# Learned estimates of DFT results for known or invented materials (not first-principles results)

[ML-r2SCAN meta-GGA] V3Si/AlGaAs2(001): interface energy E_int = 0.94 J/m^2
[ML-HSE06 hybrid DFT] tetragonal ordered In0.5Ga0.5SmN2 (I-42m) (remark: 4f levels left out): predicted Eg = 2.15 eV